Estimated by a model fitted to DFT

rutile SnO2, Mn at an interstitial site next to the Te_O substitutional defect | ML-predicted HSE06 (remark: shallow levels aren't counted) | transition level above valence band (+5/+4): 0.48 eV
beta-Si3N4 (P63/m), nearest-neighbor pair of Fe on the Si site and C on the N site | estimated HSE06 | binding energy for C_N(0) + Fe_Si(-1) → C_N–Fe_Si(-1): 0.54 eV
InGaZnO4 (P2/m), W-on-Zn substitution and substitutional Mn on the In site on neighbouring sites, an ordered alloy | ML-predicted HSE06 | binding energy (positive if they attract) (between neutral defects): 0.11 eV
α-quartz SiO2, Ca on Si's site next to a vacancy of Si | ML-HSE06 (remark: shallow levels aren't counted) | transition level above valence band (+2/+1): 0.4 eV
zinc-blende InP, nearest-neighbour pair of one K atom in an interstitial position and S occupying one P site | estimated HSE06 | binding energy in the neutral charge state: -0.35 eV
bixbyite Y2O3, diffusing Cu interstitials with charge +2 | ML-estimated r2SCAN | migration barrier: 0.89 eV
4H-SiC (P63mc), nearest-neighbor pair of a Li_i interstitial and an extra, interstitial chlorine atom | ML-predicted HSE06 | binding energy of the complex formed via Cl_i(+1) + Li_i(+1) → Cl_i–Li_i(+2): 0.18 eV
monoclinic Ga2O3, F on O's site next to I on O's site | ML-estimated HSE06 (remark: shallow levels aren't counted) | ε(+4/+3) above the valence band maximum: 0.27 eV
cubic Sc2O3, complex of As substituting for O and a Cu_i interstitial | estimated HSE06 (remark: shallow levels aren't counted) | transition level above valence band (+5/+4): 1.39 eV
zinc-blende CdTe, Zr on Cd's site next to interstitial Co | ML-estimated HSE06 | neutral binding energy: 0.32 eV
bulk 2H-MoS2, single Ga atom replacing Mo with P substituting for S as its nearest neighbour | ML-estimated HSE06 (remark: shallow levels aren't counted) | transition level above valence band (-1/-2): 0.94 eV
Hf0.5Zr0.5O2 in hafnia's polar orthorhombic form, with Hf and Zr in alternate (001) planes, Ba at a site normally held by Hf as a nearest neighbour of Cd substituting for Hf | ML-HSE06 | complex binding energy for total charge +1: 1.03 eV
silicon, complex of a Ni atom occupying a Si site and an extra, interstitial Na atom | ML-HSE06 | complex binding energy, Ni_Si(0) + Na_i(+1) → Ni_Si–Na_i(+1): 0.26 eV
monoclinic HfO2 (P21/c), substitutional Ta on the Hf sublattice paired with an extra, interstitial Cu atom | ML-predicted HSE06 (remark: shallow levels aren't counted) | position of the +2/+1 level above the VBM: 4.17 eV
GeO2 (P3121), vacancy-mediated C_O (V_O partner), q = 0, α-quartz | estimated HSE06 | hopping barrier for long-range diffusion: 2.96 eV
zircon, ZrSiO4, P on Si's site next to Sr on Si's site | ML-HSE06 | binding energy for P_Si(-1) + Sr_Si(-2) → P_Si–Sr_Si(-3): 0.02 eV
zinc-blende ZnTe, +1 state of Ru_int | surrogate HSE06 | diffusion barrier: 0.87 eV
Nb (Im-3m), Nb-site Ba with an adjacent Nb vacancy, bcc | ML-estimated r2SCAN | rate-limiting migration barrier: 1.49 eV
AlAs (F-43m), interstitial Sn atom in the -2 charge state, zinc-blende | ML-predicted r2SCAN | hopping barrier for long-range diffusion: 1.2 eV
orthorhombic YF3, Br_i(+1) | ML-predicted HSE06 | migration barrier: 1 eV
zinc-blende GaP, substitutional Na on the Ga site with one Fe atom in an interstitial position as its nearest neighbour | ML-HSE06 | fixed-charge binding energy (q = -2): 0.33 eV
wurtzite ZnO, As_O-Cu_Zn complex | ML-estimated HSE06 (remark: shallow levels aren't counted) | +2/+1 ionization level above the VBM: 0.57 eV
hexagonal La2O3 (P-3m1), nearest-neighbour pair of substitutional Zn on the La site and the Ge-on-La substitution | ML-HSE06 (remark: shallow levels aren't counted) | transition level above valence band (0/-2): 3.5 eV
bixbyite In2O3 (Ia-3), Hf_In-Nb_In pair | ML-HSE06 | complex binding energy, Hf_In(+1) + Nb_In(+2) → Hf_In–Nb_In(+3): -0.57 eV
anatase TiO2 (I41/amd), Ba substituting for Ti paired with C in place of one O atom | surrogate HSE06 | binding energy (positive if they attract) (Ba_Ti(-2) + C_O(+1) → Ba_Ti–C_O(-1)): 0.72 eV
Cu2O (Pn-3m), interstitial Ge atom carrying total charge +4, cuprite | surrogate r2SCAN | migration barrier: 0.93 eV
CuAu-I ordered InGaAs2 (P-4m2), fluorine atom occupying an arsenic site paired with rhenium in place of one indium atom, an ordered alloy | ML-predicted HSE06 | binding energy with pair and constituents neutral: 0.7 eV
SiGe, ordered as zinc blende (the real alloy is random), P atom occupying a Ge site next to a Fe interstitial | ML-estimated HSE06 | binding energy with pair and constituents neutral: 0.08 eV
cubic diamond (C), nearest-neighbor pair of a Ni_i interstitial and a V_C vacancy | ML-predicted HSE06 (remark: shallow levels aren't counted) | transition level above valence band (0/-1): 2.6 eV
zinc-blende GaAs, Ca occupying one Ga site with the Al-on-Ga substitution as its nearest neighbour | ML-HSE06 | binding energy (positive if they attract) (between neutral defects): 0.01 eV
rock-salt TiN, Co_N–V_N pair | surrogate r2SCAN | migration energy: 3.72 eV
wurtzite AlN, first-neighbour pair formed by one Ca atom in place of a host Al atom and one Cr atom in an interstitial position | ML-estimated HSE06 (remark: shallow levels aren't counted) | location of ε(0/-1) above the valence band edge: 4.44 eV